Estimates, from a fitted model

# ML-estimated C33 [gigapascals]
CeNb₂Ni₂O = 236
Tb₂FeCo₄Pb₂ = 172
CV₂PrSi₂ = 259
Ni₀.₂₅Cu₀.₇₅O = 157
Cs₇Tl₄PdCl₂₁ = 22.7
LiEuF4 (I41/a) = 123